ML-r2SCAN meta-GGA predicts that Ba3Si3Ru8O27 (Pm) has a site magnetic moment (max.) of 1.19 μB.

ML-r2SCAN meta-GGA predicts that LaInNi2 (Pmma) has a site magnetic moment (max.) of 0.188 μB.